Q: What does ML-r²SCAN with hybrid band edges give for a-TiO2/1L MoSe2 (remark: a learned potential made the glass; this method failed a lab check)?
A: The ΔEc (TiO2 relative to MoSe2) is 0.0 eV.

Task: estimate the ML-r²SCAN+U+rVV10 result for Rb2CoI4 (space group I-42m).
Answer: average electron effective mass 21 m0

Q: What does ML-r2SCAN give for the (041) surface of La5Pd (space group Cmmm)?
A: The surface energy γ is 0.8 J/m2.

Q: What does ML-r²SCAN+rVV10 give for monoclinic rubidium sodium lithium oxide (Rb4NaLi3O4) (space group Cm, No. 8)?
A: The average electron effective mass is 0.5 m0.

Q: What does ML-r²SCAN+rVV10 give for 1L ZrS2 supported on TaS2?
A: The work of adhesion W_adh for rigid separation is 0.3 J/m2.

Task: estimate the ML-evGW0 result for orthorhombic CdSi14Se3S (space group Pccm, No. 49).
Answer: predicted band gap Eg 1.2 eV

Task: estimate the ML-r2SCAN result for the Mo host with Li solute at T = 800 K.
Answer: GB segregation free energy -0.6 eV

Task: estimate the ML-HSE06 with spin–orbit coupling result for the junction between In0.25Al0.375Ga0.375As and GaP1−xSbx (x = 0.5) (substrate: GaAs(110)) (remark: this method failed a lab check).
Answer: ΔEv (In0.25Al0.375Ga0.375As relative to GaP0.5Sb0.5) -0.5 eV

Q: What does ML-r2SCAN give for orthorhombic ordered Ga0.75Al0.25N (space group Pmn2_1, No. 31)?
A: The optical dielectric constant calculated with r2SCAN is 5.1.

Task: estimate the ML-r²SCAN+U result for monoclinic NiCoP2O7 (space group Cm, No. 8) (T = 300 K).
Answer: phonon thermal conductivity of the isotopically pure crystal 4 W m-1 K-1

Task: estimate the ML-r2SCAN result for cubic strontium phosphide (Sr4P) (space group Pm-3m, No. 221).
Answer: formation energy -0.5 eV/atom

Task: estimate the ML-r2SCAN result for tetragonal bismuth aluminum rhenium oxide (BiAlReO6) (space group P4_2nm, No. 102).
Answer: average electron effective mass 2.6 m0

Task: estimate the ML-r2SCAN result for monoclinic plutonium palladium oxide (Pu3PdO6) (space group C2, No. 5) (T = 300 K).
Answer: phonon thermal conductivity of the isotopically pure crystal 5 W m-1 K-1

Task: estimate the ML-HSE06 result for GdHfSbO6 (space group P312).
Answer: ε(0) 16

Task: estimate the ML-r2SCAN result for crystalline Hf3ScN4 in contact with a-SiO2 (remark: a learned potential made the glass).
Answer: work of adhesion Wad for rigid separation 1.0 J/m2

Q: What does ML-r²SCAN, quasi-harmonic to first order give for monoclinic titanium niobium carbide (Ti2NbC2) (space group C2/m, No. 12)?
A: The average linear CTE at room temperature (r2SCAN) is 5 ppm/K.